compound; theory; remark; interface separation energy [J m-2]
Sr(10-11)/RbNdS2(10-14) interface; ML-r2SCAN+rVV10; this method failed a lab check; 0.61
WSi2(110)/CoSn(0001) interface; ML-r2SCAN+rVV10; this method failed a lab check; 4.08